Estimates, from a fitted model

For each compound: ML-estimated band gap [eV]; ML-estimated highest zone-center phonon frequency [meV]; ML-estimated melting point [K]; ML-estimated Debye temperature θ_D [kelvins]; ML-estimated bulk modulus B [GPa]
TeS₂O₉: 3.79 170 561 287 21.4
Ba3NaSbS6: 2.40 47 1357 221 36.0
Cs₁.₉K₀.₁TeI₆: 1.50 20 837 105 12.9
Na₀.₆Ca₀.₀₅Cd₀.₉₅O₂: 2.87 84 1173 328 82
Sb₂Te₂.₂₂Se₀.₇₈: 0.32 21 887 172 40.5
BiSrK: 0.37 17 1260 169 23.6
RbY(WO3)2: 0.85 94 1839 405 165
MgLi₃Ba₂B₅O₁₂: 6.57 170 1319 435 69
In₀.₅Ga₁.₅HgSe₄: 1.85 33 1142 195 38.6
KSrP₀.₉₈V₀.₀₂O₄: 6.16 140 1597 405 58
OsSeF: 1.15 51 1276 246 93
ZnRb₂GeO₄: 4.63 99 1414 302 59
Cu₀.₁₃₆Ag₀.₅₄₄Ga₀.₆₄Ge₀.₃₅S₂: 2.54 53 1122 267 52
Ta2PdS5.94O0.06: 0.82 57 1505 238 49.6
ZnLaP₇O₁₀: 5.03 130 1147 413 59
NaLiGe2S4: 2.64 53 895 281 32.4